| formula | functional | remark | density [g/cm³] |
|---|---|---|---|
| a-(B₂O₃)₀.₆(Ga₂O₃)₀.₄ | ML-r2SCAN+rVV10 | a learned potential made the glass | 3.2 |
| amorphous Ge9Sb13Te78 | ML-r2SCAN+rVV10 | a learned potential made the glass | 5.7 |